Machine-learning estimates, not calculations

ML-r2SCAN run on ZrO₂ (space group P4₂/nmc, no. 137), Naᵢ diffusion, tetragonal, q=+1 finished: migration barrier = 2.11 eV
ML-estimated r2SCAN run on BAs (space group F-43m), Zr migration by the vacancy mechanism, zinc-blende, on B's site, paired with a vacancy of B, charge -2 finished: migration barrier = 3.78 eV
estimated HSE06 run on SiC (space group P6₃mc, no. 186), Si-vacancy-assisted migration of Si-site Zn, 4H, q=+2 finished: migration barrier = 4.3 eV
ML-estimated r2SCAN run on Y₂O₃ (space group Ia-3, no. 206), O-vacancy-assisted migration of O-site Se, bixbyite, q=+2 finished: migration barrier = 2.14 eV
ML-r2SCAN run on Al₂O₃ (space group R-3c, no. 167), Al-vacancy-assisted migration of Al-site Cd, corundum, q=-4 finished: migration barrier = 2.47 eV